* a-Y25Te25Se31S19 (at.%): ML-r²SCAN with HSE06's shift (remark: a learned potential made the glass; this method failed a lab check) estimated Tauc optical gap 1.37 eV
* a-Hf0.74B0.26O0.748N0.748: ML-r²SCAN with HSE06's shift (remark: a learned potential made the glass; this method failed a lab check) estimated Tauc optical gap 3.44 eV
* amorphous Ta80Si20 oxynitride with 29% N: ML-r²SCAN with HSE06's shift (remark: a learned potential made the glass; this method failed a lab check) estimated Tauc optical gap 3.59 eV
* amorphous Hf57Al37Y6 oxide: ML-r²SCAN with HSE06's shift (remark: a learned potential made the glass; this method failed a lab check) estimated Tauc optical gap 5.67 eV
* a-Ge21Te10Se69 (at.%): ML-r²SCAN with HSE06's shift (remark: a learned potential made the glass; this method failed a lab check) estimated Tauc optical gap 1.51 eV
* a-Ga19Sb13Te60Se8 (at.%): ML-r²SCAN with HSE06's shift (remark: a learned potential made the glass; this method failed a lab check) estimated Tauc optical gap 0.75 eV
* a-(Ta2O5)0.651(B2O3)0.183(SiO2)0.165: ML-r²SCAN with HSE06's shift (remark: a learned potential made the glass; this method failed a lab check) estimated Tauc optical gap 4.81 eV
* a-(Ga2O3)0.246(Al2O3)0.203(SiO2)0.333(HfO2)0.217: ML-r²SCAN with HSE06's shift (remark: a learned potential made the glass; this method failed a lab check) estimated Tauc optical gap 5.00 eV
* a-Hf0.4Al0.29Y0.17Si0.14O1.332N0.292: ML-r²SCAN with HSE06's shift (remark: a learned potential made the glass; this method failed a lab check) estimated Tauc optical gap 4.42 eV
* a-In28Bi8Sb17Se47 (at.%): ML-r²SCAN with HSE06's shift (remark: a learned potential made the glass; this method failed a lab check) estimated Tauc optical gap 0.73 eV
* amorphous Hf69Sr23Al8 oxynitride with 17% N: ML-r²SCAN with HSE06's shift (remark: a learned potential made the glass; this method failed a lab check) estimated Tauc optical gap 4.12 eV
* a-(HfO2)0.61(TiO2)0.39: ML-r²SCAN with HSE06's shift (remark: a learned potential made the glass; this method failed a lab check) estimated Tauc optical gap 4.24 eV